PdPtSe$_{2}$ [I4$_{1}$22, tetragonal], temperature: 300 by ML-DFT-r2SCAN -> isotopically pure average lattice thermal conductivity at 300 K (r2SCAN, BTE) 16.9 W/mK
Pd(100)/single-layer SnSe by ML-r2SCAN+rVV10 -> unrelaxed work of adhesion 2.52 J m⁻²
a-ZrO$_{2}$ with a Nb$_{3}$W overlayer, with 4.5 O/nm² at the interface by ML-DFT-r2SCAN (remark: a learned potential made the glass; this method failed a lab check) -> Φ$_{m}$,eff 3.97 eV
amorphous Hf92Al8 oxide by ML-r2SCAN+rVV10 (remark: a learned potential made the glass) -> modulus of elasticity 153 GPa
RbTlCdSe$_{3}$ [Cc, monoclinic] by ML-HSE06 with spin-orbit coupling where it matters, averaged at 300 K, over all directions -> average hole effective mass (HSE06) 1.07 m0
melt-quenched amorphous Se-As-Sb-S (29 at.% As, 10 at.% Sb and 10 at.% S, balance Se) by ML-r2SCAN+D3 (remark: a learned potential made the glass) -> formation energy -0.06 eV atom⁻¹
amorphous Si65K35 oxide by ML-DFT-r2SCAN (remark: a learned potential made the glass) -> low-frequency dielectric constant 5.69
Zr$_{2}$NbC$_{3}$ (2 0 -1) surface [C2/m, monoclinic] by ML-DFT-r2SCAN -> electron work function 3.33 eV